Estimates, from a fitted model

compound | ML-estimated linear thermal expansion coefficient [10⁻⁶ K⁻¹]
ZrZnTeSe$_2$ = 12
Ru$_3$ClO$_7$ = 9
TiTe8 = 19
Ga$_2$MoS$_7$Zn = 10
gallium iron oxide (Ga$_{0.29}$Fe$_{1.71}$O$_3$) [Pna2$_1$] = 9
F = 44
Cd2SeB = 14
Tb3Mg2Ta3O14 = 8
Sr$_3$As$_4$O$_{13}$ = 10
Ag$_2$NiSiTe$_4$ = 12
magnesium tantalum oxide (MgTa$_4$O$_{11}$) = 4.9
HgGe$_2$O$_5$ = 8
sodium zirconium oxide (Na$_2$ZrO$_3$) [Pnma] = 18
cerium bromide (CeBr) = 19
Mg$_2$AsHS$_5$ = 15
cesium magnesium hydride (Cs$_3$Mg$_2$H$_7$) = 27
AgRu$_3$ intermetallic = 9
Nb$_{0.88}$Hf$_{0.12}$ intermetallic = 7.9
ZrTe$_{1.8}$V$_{0.2}$O$_8$ = 3.7
Sb$_3$Se$_2$NO$_{11}$ = 15
thulium holmium phosphide (Tm$_{0.8}$Ho$_{0.2}$P) = 10
CuSiF$_6$ = 19
Sr$_2$NiGe$_2$O$_7$ = 11
Hf$_2$SiS = 9
vanadium hydride (VH) = 11
NdCrHO$_5$ [P2$_1$/c] = 13
TlBr$_2$F$_9$ = 34
aluminum carbide (AlC$_2$) = 9
Er2S5O13 = 19
Pd8N = 12
Li$_{0.2}$Mg$_{0.8}$ intermetallic = 31
Ba$_6$Mg$_2$Ge$_5$Bi$_2$O$_{21}$ = 11